Estimates, from a fitted model

For each compound: ML-estimated polycrystalline bulk modulus [GPa]; ML-estimated mean atomic volume [Å³]; ML-estimated highest phonon frequency [meV]
Al9Er4 90, 19.9, 39.8
Mg2Al 48, 21, 38.2
Ge0.009Nb3Sn0.891 160, 18.4, 25.6
Gd5In4Pd2 68, 25, 21.7
Ba2Ce2AlF15 44, 15.0, 79.0
Ca2Ge5Ru3 100, 18.2, 35.9
Cu1.84Mn0.16O 110, 12.9, 75.3
Ni4Bi5.95Sn6.05 70, 24, 23.0
FeOBr 33, 18.4, 75.7
Ca6Si2NF 58, 22, 53.1
Re0.1Mo0.9Hf2 140, 19.8, 28.4
Y0.94Ca0.06MnO3 170, 11.9, 83.1
EuTaO4 (europium tantalate) 170, 12.6, 98.8
Li24Rh136 220, 13.6, 38.3
Zn1.6562Ni0.0338Cu1.28As2O8 71, 12.3, 118
Cu0.85HPd0.15 80, 8.5, 160
NaEuBS3O9 48, 13.1, 157
ordered Hg0.8Mg0.2Te 40, 33, 30.9
MnFe(SiO3)2 110, 11.0, 130
K3Y(TaO4)2 72, 16.2, 110
Cu0.7Co2.3O4 180, 9.5, 83.6
La2MoSe6 58, 25, 35.6
K4P6S3O24 25, 14.2, 161
Co7Na5 (P21/c) 37, 19.4, 43.1
CrAlO3 240, 9.0, 93.3
KAg3B4O8 49, 13.2, 180
LiFe4Sb12 (Im-3) 90, 22, 35.6
Be2CoH6 74, 6.0, 271
C2In2O7 110, 11.3, 199
CaCeBi2O6 80, 15.4, 80.2
Be3Al1.97Cr0.03Si6O18 180, 11.8, 150
FeI 22, 26, 29.0